Estimates, from a fitted model

For each compound: ML-estimated formation enthalpy [eV per atom]; ML-estimated atomic volume [Å³]; ML-estimated bulk modulus [GPa]; ML-estimated Debye θ [K]; ML-estimated thermal conductivity λ [W/(cm K)]
YOsO2.918Se0.05: -2.4 11.88 190 380 0.0382
YPd2: -0.8 18.25 127 270 0.240
Na2CsI3: -1.6 40.6 13.2 130 0.0067
AgCSeN: 0.33 21.2 16.5 130 0.0100
CaLiF: -2.2 17.42 38.3 420 0.496
Zn3Sc3N5: -1.2 11.81 158 570 0.071
WNi: -0.04 13.19 271 400 0.411
Mn5.2La0.8N5.4: -0.66 10.87 151 540 0.070